Values estimated by a neural network for real and hypothetical materials

ThEuSe₂ [R3̄m]
functional: ML-DFT-HSE06
predicted bandgap: 0.00 eV

amorphous Ta64Sb23Al13 oxide
functional: ML-DFT-r2SCAN
remark: a learned potential made the glass
static k value: 15.4

InₓGa₁₋ₓSb (x = 0.1875)/In₀.₁₈₇₅Al₀.₈₁₂₅As₀.₅₆₂₅Sb₀.₄₃₇₅, pseudomorphic on GaSb(110)
functional: ML-HSE06 + spin-orbit coupling
remark: this method failed a lab check
conduction band step from the first layer to the second layer: 0.20 eV

amorphous Fe44Si38Ge18 oxide
functional: ML-r²SCAN+rVV10
remark: a learned potential made the glass
elastic modulus: 63 GPa

In in Ag at 500 K
functional: ML-DFT-r2SCAN
ΔG_seg at grain boundaries: -0.13 eV

C₆H₆Br₃N [P2₁/m]
functional: ML-DFT-r2SCAN
remark: without LO-TO splitting
maximum zone-center phonon frequency (no LO-TO splitting): 3363 cm⁻¹

Al₀.₃₇₅Ga₀.₆₂₅As₀.₄₃₇₅Sb₀.₅₆₂₅/AlP₁₋ₓSbₓ (x = 0.625), pseudomorphic on In₀.₁₈₇₅Al₀.₈₁₂₅As₀.₅Sb₀.₅(001)
functional: ML-HSE06 + spin-orbit coupling
remark: this method failed a lab check
conduction band step from the first layer to the second layer: -0.06 eV

Sn₅Sc₃Gd₂K₅O₁₆ [P1], (102) surface plane
functional: ML-r²SCAN+rVV10
surface formation energy: 0.87 J/m^2

HfZnCs₂S₄ [Fddd]
functional: ML-HSEsol
clamped-ion dielectric permittivity ε(∞): 3.58

Ta₂Co deposited on CdSe(0001̄)
functional: ML-DFT-r2SCAN
specific interfacial energy: 0.53 J/m^2

melt-quenched amorphous cobalt-aluminum-boron (71 at.% Co, 17 at.% Al and 12 at.% B)
functional: ML-DFT-r2SCAN
remark: a learned potential made the glass; the modulus is about 15% above a fully relaxed glass's
elastic modulus: 161 GPa

AlTe [R3̄m], pair of Al_Te and Te_Al antisite defects, charge: 0
functional: ML-DFT-r2SCAN
formation energy of a pair of neighbouring anti-site defects: 3.48 eV